Surrogate-model predictions

compound	symmetry	case	method	remark	result
a-Te-As-Ga (30 at.% As and 11 at.% Ga, balance Te)	-	-	ML-r2SCAN meta-GGA	a learned potential made the glass	static dielectric constant ε0 23.7
LaAcN2	#7	at 300 K	ML-r2SCAN meta-GGA	-	kL (no isotope scattering) 6.2 W/(m·K)